Within ML-HSE06 hybrid DFT, a N_O center in trigonal W3InLiO8 (space group P3m1) (remark: further charges may be stable) is found to have a (0/−1) defect level above the top of the valence band of 0.9 eV.